Mg3In2Ga4Ag6 [R-3m, #166] was studied in ML-r2SCAN meta-GGA, where its lightness in the CIE L*a*b* color space equals 89.3.
PtGeGa4 [P2_1/m, #11] was studied in ML-r2SCAN meta-GGA, where its maximum plasma frequency equals 6.09 eV.